Output of a DFT surrogate for materials that may not exist

ML-r2SCAN gives Pd6Ga2S9 (F222) (at 300 K) a lattice thermal conductivity κ_l in the absence of isotopic disorder of 12 W/(m·K).